Machine-learning estimates, not calculations

Q: What does estimated r2SCAN+rVV10 give for tetragonal Sn (100) on a tetragonal Ti4O5 (101) substrate?
A: The ideal work of separation is 2.28 J/m2.